Machine-learning estimates, not calculations

* P-3m1 La$_2$O$_3$(01-11) covered by I4/mmm Gd$_2$BiO$_2$(101): ML-predicted r2SCAN+rVV10 (remark: this method failed a lab check: work of separation) work per unit area to separate the interface into two free surfaces 1.8 J/m²
* C2/m Ga$_2$O$_3$(100) covered by Im-3m Ta(110): ML-predicted r2SCAN+rVV10 (remark: this method failed a lab check: work of separation) work per unit area to separate the interface into two free surfaces 2.1 J/m²
* Fm-3m LaTe(100) covered by Pm-3m NiAl(110): ML-predicted r2SCAN+rVV10 work per unit area to separate the interface into two free surfaces 1.5 J/m²
* I41md NbP(103) on Immm LiC(101): ML-predicted r2SCAN+rVV10 (remark: this method failed a lab check: work of separation) work per unit area to separate the interface into two free surfaces 0.8 J/m²
* I4$_1$md NbAs(101) covered by P6$_3$/mmc Zn(0001): ML-predicted r2SCAN+rVV10 work per unit area to separate the interface into two free surfaces 1.8 J/m²
* I4/mmm Ba2PbO4(110) on P-3m1 MgI2(0001): ML-predicted r2SCAN+rVV10 work per unit area to separate the interface into two free surfaces 0.3 J/m²
* Fm-3m LaMg$_3$(111) covered by Fd-3m LuRh$_2$(111): ML-predicted r2SCAN+rVV10 work per unit area to separate the interface into two free surfaces 4 J/m²
* I4/mmm In(101) covered by I-4 Zr$_3$Te(101): ML-predicted r2SCAN+rVV10 work per unit area to separate the interface into two free surfaces 2 J/m²